Estimates for ideal, clean interfaces

compound, theory, remark, ideal work of separation [J/m^2]
AlGaN2 (010) [wurtzite (10-10)] with an YRh2 (100) overlayer, ML-estimated r2SCAN+rVV10, this method failed a lab check: work of separation, 2.79
K (110) with a Mo2N (100) overlayer, ML-estimated r2SCAN+rVV10, -, 0.87
P63mc InN(0001)A on I4/mmm SrO2(001), ML-estimated r2SCAN+rVV10, -, 0.64
Ti3AlC2 (0001) with a Ti2GaN (0001) overlayer, ML-estimated r2SCAN+rVV10, -, 4.85